Estimated by a model fitted to DFT

Calculations on indium monoselenide (0001) (P-6m2) on orthorhombic Sr2PdO3(001) with estimated r²SCAN+rVV10 yield a work of separation of 0.4 J/m².